These calculated values have been blurred a little, so none is exact.

Evaluating the dopant segregation energy (interface minus Ge bulk) for substitutional Bi on Ge or Si sites at the Si0.5Ge0.5/Ge(001) interface (1.55×10¹⁴/cm²) (remark: the alloy is an ordered stand-in) with approximate r²SCAN gives about -0.03 eV.
The approximate HSE value of the segregation energy E_seg from the InP interior for As- or P-site O at the In0.5Al0.5As-on-InP(001) interface (1.43×10¹⁴/cm²) is about -0.3 eV.
When As- or P-site Bi at the In0.5Ga0.5As-on-InP(001) interface (1.43×10¹⁴/cm²) is treated with approximate r²SCAN, the segregation energy E_seg from the In0.5Ga0.5As interior is 0.09 eV.
As for Al- or In-site Ga at the In0.5Al0.5As-on-InP(001) interface (0.72×10¹⁴/cm²), the segregation energy E_seg from the In0.5Al0.5As interior with approximate r²SCAN comes out at about -0.07 eV.
The approximate HSE prediction for the segregation energy E_seg from the In0.25Ga0.75As interior of Ga- or In-site Si at the In0.25Ga0.75As-on-GaAs(001) interface (1.56×10¹⁴/cm²) is about 0.0 eV.
Modelling the InAs/GaSb(001) heterostructure with an interfacial Ga atom replaced by B (0.66×10¹⁴/cm²) with approximate r²SCAN, one finds that the segregation energy E_seg from the GaSb interior is 0.06 eV.
[approximate r²SCAN] The segregation energy E_seg from the AlAs interior for Al- or Ga-site Cd at the AlAs-on-GaAs(001) interface (0.78×10¹⁴/cm²) is -0.13 eV.
